Compound  Symmetry  Theory  CIELAB lightness
Ga4 Rh2 Sc1 Y1  F222, orthorhombic  ML-r²SCAN  76.7